Neural-network predictions for known or invented materials.

We ran ML-r²SCAN on WRu4Pt in F-43m and found that its elastic constant (C44) is 183.6 GPa. We ran ML-r²SCAN+rVV10 shifted to the HSE06 gap on Fr2PdPo2 in Immm and found that its onset of direct absorption at 10 per μm is 1.70 eV. We ran ML-r²SCAN on Ti5Bi4In in #123 and found that its reflectance (650 nm) is 50.8 %. We ran ML-r²SCAN on ordered NbW1.5Mo0.5 in #65 and found that its states at the Fermi level is 0.431 per eV per atom.